Properties predicted by machine learning for materials that may not exist (not first-principles results).

| compound | space group | case | functional | remark | result |
|---|---|---|---|---|---|
| Cr(110)–PtSi(111) (MnP structure) interface | - | - | ML-r²SCAN+rVV10 | this method failed a lab check | work of separation 3.69 J/m² |
| Na8U2S5O5 | #87 | - | ML-HSE | - | optical dielectric constant 3.84 |
| Co2Se | #63 | - | ML-r²SCAN+rVV10 | - | free-carrier plasma frequency 3.23 eV |
| Zn3GaAl3 | #148 | - | ML-r²SCAN | - | B_0 80 GPa |
| tetragonal TaAs(001)/rhombohedral RbTmS2(10-14) | - | - | ML-r²SCAN+rVV10 with HSE06 band edges | this method failed a lab check; 4f levels left out | electron Schottky barrier 0.47 eV |
| Ta8Sn | #139 | - | ML-r²SCAN+rVV10, quasi-harmonic to first order | - | mean linear thermal expansion coefficient at 300 K from r2SCAN 6.4 ppm/K |
| Ca3GeGa2 | #62 | - | ML-r²SCAN | - | free-carrier plasma frequency 2.11 eV |
| KCaRuF8 | #84 | - | ML-r²SCAN | - | electron effective mass 24.8 m0 |
| LiMg4NbPb2O11 | #62 | F incorporated on the O sublattice, in the growth that favours it most | ML-r²SCAN with HSE06 band edges | further charges may be stable | E_form (E_F at midgap) -0.04 eV |
| Hf5Mn2Sn3F30 | #12 | - | ML-r²SCAN | - | electron effective mass 4.1 m0 |
| Zr2Rh on AlN(10-10) | - | - | ML-r²SCAN | - | interfacial energy γ 1.29 J/m² |
| MgHfCoPd | #216 | - | ML-r²SCAN | - | formation energy per atom -0.45 eV atom⁻¹ |
| ordered YSb0.8P0.2 | #139 | - | ML-r²SCAN+rVV10 | - | free-carrier plasma frequency 1.84 eV |
| HoW2P2 (100) | #129 | - | ML-RPBE | - | DFT-RPBE CO adsorption energy -2.07 eV |
| CsLaO2 | #194 | - | ML-r²SCAN, without spin-orbit coupling, over all directions | - | electron effective mass 0.59 m0 |
| Sb3O2 (001) | #113 | - | ML-RPBE | - | DFT-RPBE CO adsorption energy 0.05 eV |